Estimated by a model fitted to DFT

film of C2/m CuAl(10-1) on Fm-3m Co2MnSi(211)
functional: ML-predicted r2SCAN+rVV10
work of separation: 3.91 J/m²

film of Pmn21 WTe2(001) on Pm-3n Nb3Ge(111)
functional: ML-predicted r2SCAN+rVV10
work of separation: 1.87 J/m²

film of P4/nmm LiOH(001) on P-421m BaS3(001)
functional: ML-predicted r2SCAN+rVV10
work of separation: 0.17 J/m²

film of P63/mmc C(0001) on P63/mmc Ru(0001)
functional: ML-predicted r2SCAN+rVV10
work of separation: 0.57 J/m²

Cmcm ZrSi2(010) on I-4 ZnGa2Se4(100)
functional: ML-predicted r2SCAN+rVV10
remark: this method failed a lab check: work of separation
work of separation: 1.36 J/m²

film of Pnma NiGe(001) on I4/mcm Hf2Ge(101)
functional: ML-predicted r2SCAN+rVV10
work of separation: 3.13 J/m²

film of Cmcm LaRh(010) on Fm-3m Cu(110)
functional: ML-predicted r2SCAN+rVV10
work of separation: 2.29 J/m²

film of Pmmn Ag3Sn(100) on P63/mmc Nb2AlC(0001)
functional: ML-predicted r2SCAN+rVV10
work of separation: 3.66 J/m²

Ti(0001) on a litharge-type SnO(001) substrate
functional: ML-predicted r2SCAN+rVV10
remark: this method failed a lab check: a work of adhesion's change between two substrates
work of separation: 1.49 J/m²

film of Cmcm TaB(010) on Cmcm ScSi(111)
functional: ML-predicted r2SCAN+rVV10
work of separation: 3.95 J/m²

film of P63/mmc InGaO3(0001) on R-3m GeSb2Te4(0001)
functional: ML-predicted r2SCAN+rVV10
work of separation: 0.33 J/m²

Pm-3m YZn(100) on Fm-3m ScS(100)
functional: ML-predicted r2SCAN+rVV10
work of separation: 1.95 J/m²